Surrogate-model predictions

We ran ML-estimated r2SCAN+rVV10 on Fm-3m Rh(111) on Pm-3m Ti3InN(111) and found that its work of separation is 5.38 J/m².
We ran ML-estimated r2SCAN+rVV10 on Pnma Pd3B(110) on Fm-3m PbS(100) (remark: this method failed a lab check: work of separation) and found that its work of separation is 1.36 J/m².
We ran ML-estimated r2SCAN+rVV10 on hexagonal Ti2AlN(0001) on 6H SiC(0001)B (remark: this method failed a lab check: work of separation) and found that its work of separation is 6.21 J/m².
When hexagonal CoSn(0001) on rhombohedral Ni3C(10-14) is calculated with ML-estimated r2SCAN+rVV10, the work of separation is 4.18 J/m².
We ran ML-estimated r2SCAN+rVV10 on P4/nmm BiOBr(001) on P-3m1 SrZn2P2(10-11) and found that its work of separation is 0.45 J/m².
When tetragonal NbTe4(110) on cubic Ca3PN(110) is calculated with ML-estimated r2SCAN+rVV10 (remark: this method failed a lab check: work of separation), the work of separation is 0.79 J/m².
We ran ML-estimated r2SCAN+rVV10 on tetragonal In(001) on hexagonal Pd2Ge(10-10) and found that its work of separation is 2.14 J/m².
When cubic ThP(100) on cubic NaCl(100) is calculated with ML-estimated r2SCAN+rVV10 (remark: this method failed a lab check: work of separation), the work of separation is 0.28 J/m².